# Neural-network predictions for known or invented materials (not simulated directly)

Formula, Space group, Theory, Formation energy [eV/atom]
Pd2AgZn, Pnma, ML-DFT (r2SCAN), -0.3
potassium scandium phosphide KSc4P3, No. 194, ML-DFT (PBEsol), -1.1